Estimates, from a fitted model

For each compound: ML-estimated band gap energy [eV]; ML-estimated highest phonon frequency [THz]; ML-estimated shear modulus [GPa]
CdNaAl$_{0.9}$Cr$_{0.1}$S$_{3}$ = 2.9, 14, 15.5
Na4Sn7S16 = 2.0, 11, 15.8
Hf$_{3}$FeCl$_{14}$ = 3.2, 11, 9.4
ZrSiRh2S7 = 1.4, 16, 35.6
K7Mn3GaH31 = 3.4, 58, 10.6
K$_{2}$Dy$_{2}$Ir$_{3}$O$_{10}$ = 0.33, 21, 53
YH6AsS2O11 = 5.6, 77, 17.8
Mg$_{3}$ZrCl$_{6}$O$_{2}$ (space group P2$_{1}$/c, #14) = 5.0, 19, 19.9